## Y3IrO6 (#148), hydrogen in an interstitial position
ML-DD-RSH-CAM results
remark: further charges may be stable
(+/0) CTL above the VBM: 2.4 eV

## Si3N4 (Fd-3m), O on N's site
ML-r2SCAN with HSE06 band edges results
remark: further charges may be stable
(+/0) CTL above the VBM: 4.5 eV